Estimated by a model fitted to DFT

crystal, method, remark, interfacial work of separation [J/m^2]
film of cubic VH₂ (111) on D88 Ti₅Si₃ (101̄0), ML-predicted r2SCAN+rVV10, -, 3.55
film of cubic VH₂ (111) on body-centered tetragonal In (101), ML-predicted r2SCAN+rVV10, -, 1.1
film of tetragonal PdHg (101) on orthorhombic AgCu₂PS₄ (010), ML-predicted r2SCAN+rVV10, this method failed a lab check: work of separation, 0.84
P63/mmc VP(10-10) on P-3m1 CaMg2N2(0001), ML-predicted r2SCAN+rVV10, this method failed a lab check: work of separation, 0.99
film of triclinic CaGe₂O₅ (010) on tetragonal AgAuF₄ (101), ML-predicted r2SCAN+rVV10, -, 1.06
film of cubic Cu₃VS₄ (110) on rhombohedral SrCN₂ (011̄2), ML-predicted r2SCAN+rVV10, -, 0.81
film of tetragonal CuAu (110) on monoclinic V₂O₅ (001), ML-predicted r2SCAN+rVV10, this method failed a lab check: work of separation, 0.89
film of spinel MgIn₂S₄ (100) on tetragonal BiOF (001), ML-predicted r2SCAN+rVV10, -, 0.37